Estimates for ideal, clean interfaces

At the ML-r2SCAN+rVV10 level, a W<sub>2</sub>C (101)/CsAu (110) stack (remark: this method failed a lab check: work of separation) shows a separation work of 1.55 J/m².
At the ML-r2SCAN+rVV10 level, a Pr (0001)/Sr<sub>2</sub>TiO<sub>4</sub> (001) stack (remark: this method failed a lab check: work of separation) shows a separation work of 1.34 J/m².
At the ML-r2SCAN+rVV10 level, a Pb (110)/AlTaO<sub>4</sub> (010) stack (remark: this method failed a lab check: work of separation) shows a separation work of 0.47 J/m².
According to ML-r2SCAN+rVV10, Fm-3m Ac(110) on I4/mcm CuAl2(110) has a separation work of 2.22 J/m².
According to ML-r2SCAN+rVV10, a Ti (10-10)/GaSb (100) stack (remark: this method failed a lab check: work of separation) has a separation work of 2.88 J/m².
At the ML-r2SCAN+rVV10 level, an Al (111)/TbAs (100) stack shows a separation work of 1.16 J/m².
According to ML-r2SCAN+rVV10, a PtGe<sub>2</sub> (010)/Ni<sub>3</sub>P (100) stack has a separation work of 2.47 J/m².
At the ML-r2SCAN+rVV10 level, a Th<sub>3</sub>N<sub>4</sub> (0001)/SiC<sub>2</sub>N<sub>4</sub> (110) stack shows a separation work of 0.62 J/m².
According to ML-r2SCAN+rVV10, a HfB<sub>2</sub> (10-11)/hexagonal GaN (10-10) stack (remark: this method failed a lab check: work of separation) has a separation work of 2.28 J/m².
According to ML-r2SCAN+rVV10, a CuRhO<sub>2</sub> (10-14)/AlSb (110) stack has a separation work of 2.08 J/m².
At the ML-r2SCAN+rVV10 level, a Cd (0001)/Pd<sub>20</sub>Te<sub>7</sub> (11-20) stack shows a separation work of 1.81 J/m².
At the ML-r2SCAN+rVV10 level, Pmmn Cu3Al(001) on P63/mmc Re(10-10) shows a separation work of 3.73 J/m².
According to ML-r2SCAN+rVV10, an Y<sub>2</sub>BiO<sub>2</sub> (101)/AuSn (0001) stack has a separation work of 1.49 J/m².
According to ML-r2SCAN+rVV10, a Nb<sub>2</sub>GaC (0001)/TiGa<sub>3</sub> (001) stack has a separation work of 4.41 J/m².
According to ML-r2SCAN+rVV10, P-31m Ta2N(0001) on P6/mmm ZrB2(0001) has a separation work of 8.96 J/m².
At the ML-r2SCAN+rVV10 level, a CrB (010)/SnO<sub>2</sub> (101) stack (remark: this method failed a lab check: work of separation) shows a separation work of 3.21 J/m².
At the ML-r2SCAN+rVV10 level, a Ni<sub>2</sub>In<sub>3</sub> (0001)/Pd<sub>4</sub>Se (110) stack shows a separation work of 3.51 J/m².
At the ML-r2SCAN+rVV10 level, a ZnP<sub>2</sub> (001)/CsPbF<sub>3</sub> (110) stack shows a separation work of 0.48 J/m².
According to ML-r2SCAN+rVV10, Pbam Ru5Si3(010) on P6/mmm VB2(10-12) has a separation work of 4.62 J/m².
According to ML-r2SCAN+rVV10, a Ru<sub>7</sub>B<sub>3</sub> (10-10)/tetragonal MoO<sub>2</sub> (100) stack has a separation work of 1.84 J/m².
At the ML-r2SCAN+rVV10 level, a Nb<sub>5</sub>Si<sub>3</sub> (101)/B<sub>6</sub>O (01-12) stack (remark: this method failed a lab check: work of separation) shows a separation work of 4.17 J/m².
At the ML-r2SCAN+rVV10 level, a Ba<sub>2</sub>PbO<sub>4</sub> (112)/LiI (111) stack shows a separation work of 0.89 J/m².
According to ML-r2SCAN+rVV10, a RbAu (100)/KTaO<sub>3</sub> (100) stack has a separation work of 0.87 J/m².
At the ML-r2SCAN+rVV10 level, a Ti<sub>2</sub>N (210)/Ta<sub>2</sub>C (01-11) stack shows a separation work of 5.1 J/m².
At the ML-r2SCAN+rVV10 level, Pm-3m FeCo(110) on I4/m Hf5Te4(110) shows a separation work of 2.25 J/m².
According to ML-r2SCAN+rVV10, P63/mmc TaS2(0001) on R-3m Bi(0001) has a separation work of 0.54 J/m².
At the ML-r2SCAN+rVV10 level, a NiGe (101)/Sm (0001) stack shows a separation work of 3.09 J/m².
At the ML-r2SCAN+rVV10 level, a Sr<sub>3</sub>As<sub>4</sub> (010)/SrMg<sub>2</sub>Bi<sub>2</sub> (10-11) stack shows a separation work of 0.61 J/m².
According to ML-r2SCAN+rVV10, a Nb<sub>5</sub>Te<sub>4</sub> (110)/Bi<sub>2</sub>Te<sub>2</sub>Se (0001) stack (remark: this method failed a lab check: work of separation) has a separation work of 0.29 J/m².
According to ML-r2SCAN+rVV10, Ga (010) bonded to cubic perovskite-structured KMgF<sub>3</sub> (110) (remark: this method failed a lab check: a work of adhesion's change between two substrates) has an ideal work of separation (W<sub>sep</sub>) of 0.34 J/m².
According to ML-r2SCAN+rVV10, a Ti<sub>5</sub>Te<sub>4</sub> (110)/Nb<sub>3</sub>Ge (100) stack has a separation work of 1.79 J/m².
According to ML-r2SCAN+rVV10, Fm-3m LiCl(100) on I4/mmm Ba2ZnN2(001) has a separation work of 0.43 J/m².